{"compound": "GaLaN2", "space_group": "P21/c, #14", "method": "ML-HSE06", "remark": "without LO-TO splitting", "highest zone-center phonon frequency [cm-1]": 706}